Task: estimate the ML-r2SCAN result for monoclinic Na2CoSiO4.
Answer: estimated energy gap 2.0 eV

Task: estimate the ML-r²SCAN+rVV10 result for 81.7MgO–18.3P2O5 glass (mol%) (remark: a learned potential made the glass).
Answer: dens. 3.0 g/cm^3